1. Cd1 S2 Zn1 (space group Pmc21, #26), F dopant on a S site: ML-r2SCAN with HSE06 band edges (remark: further charges may be stable) charge-state transition level (0/−1) referenced to the VBM 2.3 eV
2. PdZn on Ge(001): ML-r²SCAN interface energy 0.9 J/m^2
3. O5 W1 Y2 (space group P21/c, #14): ML-r2SCAN+rVV10 estimated band gap E_g 0.5 eV
4. Ru (11-20)/single-layer HfS2: ML-r2SCAN+rVV10 rigid work of separation 2.8 J/m^2
5. Ba7 Gd6 Mo1 Te12 (space group R-3, #148): ML-HSE06 estimated band gap E_g 0.0 eV
6. (010) Be1 P2 Ra2 surface (space group Ibam, #72): an ML model of the study of adsorption in HSE06 (starting from r2SCAN's structures) energy of oxygen adsorption with the Heyd–Scuseria–Ernzerhof (HSE06) functional -0.1 eV
7. crystalline MoNbC2 deposited on a-HfO2, with 2 O/nm² at the interface: ML-r²SCAN (remark: a learned potential made the glass) unrelaxed work of adhesion 2.8 J/m^2
8. LaAgO2 (space group P63/mmc), at 300 K: ML-r²SCAN isotopically pure lattice thermal conductivity 10 W m⁻¹ K⁻¹
9. amorphous Ge58As42: ML-r2SCAN+rVV10 (remark: a learned potential made the glass) modulus of elasticity in tension 55 GPa
10. R-3m NaErS2 (0001) grown on Pnma LaAsTe (001): ML-r2SCAN+rVV10 (remark: this method failed a lab check) work of separation 0.7 J/m^2
11. Cs7 Na1 O10 U2 (space group P1, #1): ML-r²SCAN E_form -2.4 eV per atom
12. Cm AlGa3N4 (010) [wurtzite (11-20)] with a Fm-3m Li2O (111) overlayer: ML-r2SCAN+rVV10 with HSE06 band edges valence band offset ΔE_v (positive if lower in AlGa3N4) -0.9 eV
13. Ga1 Mn2 Pd1 Sr1 (space group P2/m, #10): ML-r²SCAN orientation-averaged linear expansion coefficient α(300 K) 15 ppm/K
14. Pt(001) on V-ended V2AlC(0001) (211 MAX structure): ML-r2SCAN+rVV10 (remark: this method failed a lab check) work of separation 6.3 J/m^2
15. AlN (000-1) with a HfRh overlayer: ML-r²SCAN interface energy 1.8 J/m^2
16. monolayer ZrS3 on Fe(110): ML-r2SCAN+rVV10 with HSE06 band edges (remark: this method failed a lab check) barrier height Φ_Bn 0.1 eV
17. (211) Si11 Zr6 surface (space group Amm2, #38): ML-r²SCAN workfunction 4.2 eV
18. (101) Ga2 In1 Ir6 Ta6 surface (space group P4/mbm, #127): ML-r²SCAN surface energy 2.1 J/m^2
19. Sr-doped Mo at 750 K: ML-r²SCAN GB segregation free energy -2.2 eV
20. Cl2 I3 Li2 Na3 (space group I4/mmm, #139): ML-r2SCAN+rVV10 CBM effective mass 0.4 m_0
21. amorphous SiO2/HfO2 with an oxide layer of 50% Li and 50% V: ML-r²SCAN (remark: a learned potential made the glass; this method failed a lab check; the HfO2 is largely crystalline) threshold voltage shift -0.72 V
22. amorphous Si57B34Zn9 oxynitride with 50% N: ML-r2SCAN+rVV10 (remark: a learned potential made the glass) gravimetric density 2.6 g/cc
23. Ag2 Cl4 O2 U1 (space group C2/m, #12): ML-r2SCAN+rVV10 effective mass of holes 2.8 m_0
24. AlGaSb2 (001) with a HfRu overlayer: ML-r²SCAN interface energy 0.9 J/m^2